ML estimates for possibly hypothetical materials.

Calculations on migration of the Ca interstitial in Ca1 O4 U1 [I41/a, #88] (ion charge: 2, path: the easiest) with ML-r2SCAN on a learned potential's paths yield a diffusion energy barrier of 0.45 eV.

Calculations on O5 Pd1 Sr1 Tb2 [P4/mbm, #127] (evaluated at temperature T = 300 K) with ML-r²SCAN yield a lattice thermal conductivity without isotope scattering of 2.69 W/(m·K).

With ML-r2SCAN+rVV10 with HSE06 band edges, we obtain for a Ti2CCl2 contact to 1L BiOBr (remark: this method failed a lab check) an E_c − E_F at the interface of -0.09 eV.

Calculations on the MgSiN2 (010) (β-NaFeO2 type)–Pb (111) interface with ML-r2SCAN+rVV10 with HSE06 band edges yield an E_c − E_F at the interface of 2.87 eV.

With ML-r2SCAN+rVV10, we obtain for P21/c Pd7Se2(001) on P-43m Cu3VS4(110) (remark: this method failed a lab check) a work of separation per unit area of 1.47 J/m^2.

Calculations on a ScCu2Ga contact on 3C-SiC (100) with ML-r²SCAN yield an interfacial energy per unit area (γ_int) of 1.45 J/m^2.

Calculations on Ag1 Al3 Au1 Ir3 Ni1 [P-6, #174] with ML-r²SCAN yield a formation energy from the elements of -0.51 eV/atom.

With ML-r2SCAN with HSE06's shift, we obtain for HfO2-Al2O3-Nb2O5 glass (molar ratio 77.3:19:3.7) (remark: a learned potential made the glass; this method failed a lab check) a predicted optical band gap (Tauc) of 4.62 eV.

Calculations on the O_i defect in Ca5 Ga6 O14 [Cmc21, #36] with ML-HSE06 (remark: further charges may be stable) yield a (+1/0) donor level above the valence band of 1.25 eV.

With ML-r²SCAN, we obtain for the Al1 Ni6 Ta2 (30-32) surface [P6/mmm, #191] a surface energy σ of 2.47 J/m^2.

With ML-r2SCAN with HSE06's shift, we obtain for SiO2-doped TiO2 glass (21 mol% SiO2) (remark: a learned potential made the glass; this method failed a lab check) a predicted optical band gap (Tauc) of 4.16 eV.

Calculations on O25 V4 W5 [I-4, #82] with ML-r2SCAN+U yield an incompressibility of 54 GPa.

With ML-r²SCAN, we obtain for amorphous SiO2/HfO2 with an oxide layer of 75% U and 25% La (remark: a learned potential made the glass; this method failed a lab check; the HfO2 is largely crystalline) a change in threshold voltage of -0.266 V.

Calculations on Ag1 Au1 Sb4 [P21/c, #14] with ML-r²SCAN yield a Drude plasma frequency of 4.59 eV.

Calculations on the Hf1 In2 (0 1 0) surface [Cmmm, #65] with ML-RPBE yield a DFT (RPBE) adsorption energy for N* of -1.06 eV.

Calculations on the Sb_i defect in Ga1 In3 Sb4 [I-42m, #121] with ML-r2SCAN+rVV10 with HSE06 band edges (remark: further charges may be stable) yield a (+1/0) donor level above the valence band of 0.35 eV.

Calculations on the Cs1 I3 Sr1 (1 1 0) surface [Cmcm, #63] (from the bulk band edges) with ML-HSE06 yield an ionization energy of 6.54 eV.

Calculations on Te44Ga19Ge16Se13S8 glass with ML-r2SCAN+D3 (remark: a learned potential made the glass) yield a predicted bandgap without tail states of 1.18 eV.

With ML-r²SCAN, we obtain for Li2TlGaSe4 [I-4] an electronic contribution to the dielectric constant from r2SCAN of 6.08.

With ML-r2SCAN with hybrid band edges, we obtain for a-Sr0.7Zr0.3O1.3 on a 4H-SiC substrate (remark: a learned potential made the glass; this method failed a lab check) a barrier height for electrons going from 4H-SiC to Sr0.7Zr0.3O1.3 of -0.22 eV.

With ML-HSE06, we obtain for Ga0.9Sc0.1O1.036N0.309 glass (remark: a learned potential made the glass) a predicted bandgap with tail states of 3.39 eV.

Calculations on the (110) surface of ZrMo3 [Fm-3m] with ML-r²SCAN yield an E_vac − E_F of 4.34 eV.

With ML-r²SCAN, we obtain for Os1 Zr2 [I4/mmm, #139] a predicted band-gap energy of 0.00 eV.

Calculations on the Al4 O7 Sr1 (11-24) surface [P63/m, #176] with ML-RPBE yield a DFT (RPBE) adsorption energy for H* of 0.53 eV.

Calculations on the Co1 La1 O6 Te1 (10-12) surface [P-31c, #163] with ML-r2SCAN+U+rVV10 yield an ionization energy of 5.90 eV.

Calculations on Ca8 Ga1 Sn2 [C2/m, #12] with ML-r²SCAN yield a formation energy from the elements of -0.46 eV/atom.

Calculations on H12C13SO5 [P-3m1, #164] with ML-r2SCAN+rVV10 yield a modulus of rigidity of 6.0 GPa.

With ML-r²SCAN, we obtain for the B4 Ca2 Co5 (1 1 1) surface [Fmmm, #69] an E_vac − E_F of 3.28 eV.

Calculations on As14 Cd1 Ge6 Hg3 Mg5 [I-4, #82] with ML-r2SCAN+rVV10 yield a formation energy from the elements of -0.24 eV/atom.

Calculations on the neutral v_S defect in Ag1 K1 S3 Th1 [P21/m, #11] (S-rich limit) with ML-r2SCAN+rVV10 yield a ΔE_f of 2.66 eV.

With an ML model of the study of a defect (r2SCAN, against HSE06's band edges), we obtain for the H_i defect in Al1 Cu1 Hg2 Se4 [I-4, #82] (remark: further charges may be stable) a formation energy of the defect with the Fermi level at mid-gap, under growth conditions that favour it of 1.13 eV.

Calculations on Sb diffusion via vacancies in Ge1 Sb2 Se6 [C2/c, #15] (ion charge: 1, path: the easiest) with ML-r2SCAN+rVV10 on a learned potential's paths yield a diffusion energy barrier of 0.94 eV.